Learned estimates of DFT results for real and hypothetical materials (not first-principles results).

We ran ML-r2SCAN+U on KMn$_{2}$In$_{3}$F$_{11}$ (space group No. 139) and found that its conduction-band effective mass is 0.71 m₀.
When Bi$_{2}$MnCrO$_{6}$ (space group No. 1) is calculated with ML-r2SCAN+U, the conduction-band effective mass is 1.29 m₀.
When Rb$_{3}$ScCo$_{12}$Sb$_{27}$As$_{11}$ (space group No. 4) is calculated with ML-r2SCAN+rVV10, the conduction-band effective mass is 1.21 m₀.
When Cs$_{2}$BeCdCl$_{6}$ (space group No. 225) is calculated with ML-r2SCAN+rVV10, the conduction-band effective mass is 0.38 m₀.
When MgGaON (space group No. 29) is calculated with ML-DFT-r2SCAN, the conduction-band effective mass is 0.269 m₀.
We ran ML-r2SCAN+U on Li$_{2}$TlMnN$_{4}$ (space group No. 121) and found that its conduction-band effective mass is 0.56 m₀.
We ran ML-r2SCAN+rVV10 on H$_{11}$C$_{8}$N$_{4}$ (space group No. 15) and found that its conduction-band effective mass is 4.2 m₀.
When K$_{2}$CaSnF$_{8}$ (space group No. 143) is calculated with ML-DFT-r2SCAN, the conduction-band effective mass is 0.82 m₀.